According to ML-r2SCAN, Zn2PtO4 (P4122) has an estimated bandgap energy of 1.98 eV. At the ML-r2SCAN level, Ca2Fe2Sn3 (P3m1) shows an estimated bandgap energy of 0.00 eV. According to ML-r2SCAN, Zn24Fe24PO24N23 (Cm) has an estimated bandgap energy of 0.53 eV. At the ML-r2SCAN+rVV10 level, Sr6Ca3As2PN3 (Cm) shows an estimated bandgap energy of 1.33 eV.